# Surrogate-model predictions for real and hypothetical materials

ML-r²SCAN run on Sr₄La₃Mg₃Ge₈Au₂ (P2₁/m, No. 11) finished: Fermi-surface rms average of vF = 3.70 ×10⁵ m/s
ML-r²SCAN run on Sc7Co7Sn8TePt41 (P4bm) finished: Fermi-surface rms average of vF = 3.07 ×10⁵ m/s